# Learned estimates of DFT results for possibly hypothetical materials (not first-principles results)

ML-HSE06 run on tetragonal Li4UO5 (space group I4/m), H_i (remark: further charges may be stable) finished: (0/+1) CTL above the VBM = 2.52 eV
ML-r2SCAN with HSE06 band edges run on monoclinic YSc3Se6 (space group P21/m), Zr_Y (remark: further charges may be stable) finished: (0/+1) CTL above the VBM = 1.05 eV
ML-DD-RSH-CAM run on monoclinic C7H13N3O5 (space group P21), V_C (remark: further charges may be stable) finished: (0/+1) CTL above the VBM = 2.17 eV
ML-r2SCAN with HSE06 band edges run on monoclinic Ba3B2S6 (space group C2/c), N_S (remark: further charges may be stable) finished: (0/+1) CTL above the VBM = 0.89 eV
ML-HSE06 run on chalcopyrite MgSiSb2, Sb_Si (remark: further charges may be stable) finished: (0/+1) CTL above the VBM = 1.00 eV
ML-r2SCAN+rVV10 with HSE06 band edges run on trigonal ThSe2 (space group P-3m1), Se_i (remark: further charges may be stable) finished: (0/+1) CTL above the VBM = 0.51 eV
ML-HSE06 run on triclinic Ag2VO2(AsO4) (space group P-1), Sr_As (remark: further charges may be stable) finished: (0/+1) CTL above the VBM = 0.31 eV
ML-HSE06 run on Mg5ZnO6 (space group C2/m), Cl on O's site (remark: further charges may be stable) finished: (0/+1) CTL above the VBM = 5.51 eV
ML-r2SCAN with HSE06 band edges run on monoclinic Sr3WO6 (space group P21/c), Ho_Sr (remark: further charges may be stable; 4f levels left out) finished: (0/+1) CTL above the VBM = 3.86 eV
ML-HSE06 run on triclinic C16H16O5Sb (space group P-1), Cl_O (remark: further charges may be stable) finished: (0/+1) CTL above the VBM = 1.98 eV
ML-DD-RSH-CAM run on monoclinic Ge(SeO3)2 (space group P21/c), Cr_Se (remark: further charges may be stable) finished: (0/+1) CTL above the VBM = 2.30 eV
ML-DD-RSH-CAM run on orthorhombic SbSF3 (space group Cmcm), H_i (remark: further charges may be stable) finished: (0/+1) CTL above the VBM = 3.18 eV
ML-HSE06 run on cubic BaSnO3 (space group Pm-3m), Sb_Sn (remark: further charges may be stable) finished: (0/+1) CTL above the VBM = 2.57 eV
ML-r2SCAN with HSE06 band edges run on tetragonal SrMg3ZrN4 (space group I41/a), C_N (remark: further charges may be stable) finished: (0/+1) CTL above the VBM = 0.76 eV
ML-r2SCAN with HSE06 band edges run on hexagonal Mg3AlN3 (space group P63/mmc), Gd_Mg (remark: further charges may be stable; 4f levels left out) finished: (0/+1) CTL above the VBM = 2.60 eV
ML-HSE06 run on Fe2In3GaO9 (space group Cmcm), Ga vacancy (remark: further charges may be stable) finished: (0/+1) CTL above the VBM = 1.01 eV
ML-HSE06 run on rhombohedral SrHfN2 (space group R-3m), Nb_Hf (remark: further charges may be stable) finished: (0/+1) CTL above the VBM = 1.19 eV
ML-r2SCAN+rVV10 with HSE06 band edges run on orthorhombic Mg3Be3Cd4Se8S2 (space group Imm2), Se_Be (remark: further charges may be stable) finished: (0/+1) CTL above the VBM = 0.64 eV
ML-HSE06 run on cubic ordered Hg0.25Cd0.75S (space group P-43m), Dy_Cd (remark: further charges may be stable; 4f levels left out) finished: (0/+1) CTL above the VBM = 1.65 eV
ML-DD-RSH-CAM run on K2ZrSi3O9 (space group P63/m), Ta on Zr's site (remark: further charges may be stable) finished: (0/+1) CTL above the VBM = 6.76 eV
ML-r2SCAN+rVV10 with HSE06 band edges run on NaCdInSe3 (space group Cm), F on Se's site (remark: further charges may be stable) finished: (0/+1) CTL above the VBM = 1.44 eV
ML-r2SCAN with HSE06 band edges run on monoclinic CaMgGe2O6 (space group C2/c), Fe_Mg (remark: further charges may be stable) finished: (0/+1) CTL above the VBM = 3.32 eV
ML-r2SCAN+rVV10 with HSE06 band edges run on orthorhombic Ca2ZnSb2 (space group Ibam), Zn_Sb (remark: further charges may be stable) finished: (0/+1) CTL above the VBM = 0.28 eV
ML-HSE06 run on Ra3(BO3)P (space group P63/mmc), Gd on Ra's site (remark: further charges may be stable; 4f levels left out) finished: (0/+1) CTL above the VBM = 2.13 eV